silicon-arsenic-tellurium-selenium glass (13 at.% Si, 14 at.% As, 9 at.% Te and 64 at.% Se) / an ML model of a learned potential / mass density (ρ): 3.90 g cm⁻³
Be4BPS4 (Pmn21), (230) surface, from the bulk band edges / ML-HSE / ionization potential: 6.30 eV
KF(100)/NbFeSb(100) interface / ML-r²SCAN+rVV10 with HSE06 band edges / valence band step from NbFeSb to KF: -5.61 eV
amorphous Sb18Se82 / an ML model of a learned potential / mass density (ρ): 4.69 g cm⁻³
As3Ba2La3Te3 (C2/c, No. 15), antisite arsenic on the tellurium sublattice / ML-r²SCAN with HSE06 band edges (remark: further charges may be stable) / acceptor level (0/1−) above Ev: 0.18 eV
Ag2Br6CaSn (R-3, No. 148) / ML-r²SCAN+rVV10 / mh*: 1.73 m_0
Au alloyed with H (T = 800 K) / ML-r²SCAN / intergranular segregation free energy: -0.12 eV
BaBi3O4SeBr (P4/nmm), (001) surface / ML-r²SCAN / ionization potential: 5.50 eV
HgNa2O2 (I4/mmm, No. 139), fluorine substitutional on oxygen / ML-HSE (remark: further charges may be stable) / donor level (1+/0) above Ev: 1.63 eV
stack with a mixed oxide of vanadium (50%) and sodium (50%) between amorphous SiO2 and amorphous HfO2 at a coverage of 3.6×10¹⁴ cations/cm² / ML-r²SCAN (remark: a learned potential made the glass; this method failed a lab check; the HfO2 is largely crystalline) / ΔVt: -1.066 V
Al alloyed with S (T = 450 K) / ML-r²SCAN / intergranular segregation free energy: -1.09 eV
AlAs1−xPx (x = 0.625)/AlAs1−xPx (x = 0.9375) heterostructure grown on AlAs0.4375P0.5625(001) / ML-HSE06 with spin–orbit coupling (remark: this method failed a lab check) / conduction band step from AlAs0.375P0.625 to AlAs0.0625P0.9375: -0.14 eV
Al0.875Ga0.125As0.375Sb0.625/InAs heterostructure grown on GaSb(001) / ML-HSE06 with spin–orbit coupling (remark: this method failed a lab check) / valence band step from InAs to Al0.875Ga0.125As0.375Sb0.625: 0.13 eV
Si26.7Sc9.4Y1.5O47.4N15 glass / ML-HSE (remark: a learned potential made the glass) / estimated band gap including tail states: 4.47 eV
Be12Ge6Mg5PbSe24 (P1, No. 1) / ML-HSEsol / ΔHf: -0.79 eV atom⁻¹
O5Sr2Tl2 (Cmcm, No. 63), (130)-oriented surface / ML-r²SCAN / ionization potential: 4.50 eV
PdTe/AlGaN2(0001) contact / ML-r²SCAN with HSE06 band edges (remark: this method failed a lab check) / Schottky barrier Φn: 1.33 eV
RbLaS2 (R-3m), (10-11) surface, from the bulk band edges / ML-HSE / ionization potential: 5.10 eV
NdAlO3(10-14) on top of ScAl3N4(010) [wurtzite (11-20)] / ML-r²SCAN+rVV10 (remark: this method failed a lab check) / ideal work of separation: 2.16 J/m2
AsCa2MgP (C2/m, No. 12) / ML-r²SCAN / G: 30.5 GPa
amorphous Nb23Sb13Se48S16 / ML-r²SCAN+rVV10 (remark: a learned potential made the glass) / energy of formation from the elements: -0.57 eV atom⁻¹
LiTa3O8 (P21/c), Fe on Ta's site / an ML model of the study of a defect (r²SCAN, against HSE06's band edges) (remark: further charges may be stable) / mid-gap defect formation energy in the most favourable chemical-potential limit: 1.16 eV
LaAl0.75Sc0.25O3/AgSbO3 on SrTiO3(001) / an ML model of a dielectric-dependent hybrid with spin–orbit coupling (remark: this method failed a lab check) / conduction band step from LaAl0.75Sc0.25O3 to AgSbO3: -4.04 eV
Si4Se3Te2 (C2/m) / ML-r²SCAN / estimated band gap: 0.00 eV
MnGeTeO6 (P6322), (11-24) surface, from the bulk band edges / ML-r²SCAN+U / ionization potential: 7.14 eV
Mn3Si/Si(001) contact, with interfacial O / ML-r²SCAN / interfacial energy: 1.22 J/m2
Zr2Ni on diamond(001) / ML-r²SCAN with HSE06 band edges (remark: this method failed a lab check) / Schottky barrier Φn: 4.04 eV
NbNi (Pm-3m, No. 221), (110)-oriented surface / an ML model of the study of adsorption in HSE06+D4 (starting from r²SCAN+rVV10's structures) / ΔE_ads of C (HSE06-D4): 0.84 eV
Y3Al5Co9Sn3Ge6 (P-6m2) / ML-r²SCAN / electron-phonon resistivity at 300 K: 33.6 micro-ohm cm
Ag (Fm-3m), dilute Cr solute / ML-r²SCAN / solution energy relative to the elemental solute: 0.70 eV
CrPTa (Pnma, No. 62) / ML-r²SCAN / estimated band gap: 0.00 eV
CdCuO16Sr14 (Pmmm, No. 47) / ML-r²SCAN+U / ΔHf: -2.79 eV atom⁻¹